Predictions of a model fitted to DFT for materials that may not exist (not first-principles results)

Cs2Ag3 (space group Immm) by ML-DFT (r2SCAN) => plasmonic quality factor −ε1/ε2 at 633 nm 0.25
Sb3Co4 (space group No. 139) by ML-DFT (r2SCAN) => plasmonic quality factor −ε1/ε2 at 633 nm 0.18
Rh3GaAs2 (space group No. 187) by ML-r²SCAN+rVV10 => plasmonic quality factor −ε1/ε2 at 633 nm 0.07
Mg2CoAg2Sn2Rh (space group No. 216) by ML-DFT (r2SCAN) => plasmonic quality factor −ε1/ε2 at 633 nm 0.14
LaRe2Si (space group No. 166) by ML-DFT (r2SCAN) => plasmonic quality factor −ε1/ε2 at 633 nm 0.03
Ho3Ni6Y2 (space group No. 164) by ML-DFT (r2SCAN) => plasmonic quality factor −ε1/ε2 at 633 nm 0.23
SrNi3Sn2 (space group No. 194) by ML-DFT (r2SCAN) => plasmonic quality factor −ε1/ε2 at 633 nm 0.23
La6HfBiRh8 (space group No. 146) by ML-DFT (r2SCAN) => plasmonic quality factor −ε1/ε2 at 633 nm 0.02